Surrogate-model predictions

ML-estimated HSE06 gives As in place of one Si atom paired with a N_Si substitution in 4H-SiC [P63mc] a binding energy (positive if they attract) (As_Si(+1) + N_Si(0) → As_Si–N_Si(+1)) of 0.25 eV.